Machine-learning estimates for real and hypothetical materials (not first-principles results)

PtSiSb (space group Pbca), Fe on Sb's site by ML-r2SCAN with HSE06 band edges (remark: further charges may be stable) => (+/0) thermodynamic transition level above the valence band edge 0.04 eV
ZnGa2Se4(100) grown on hexagonal BN(0001) by ML-r2SCAN+rVV10 with HSE06 band edges => valence band discontinuity ΔEv (positive if higher in ZnGa2Se4) -0.35 eV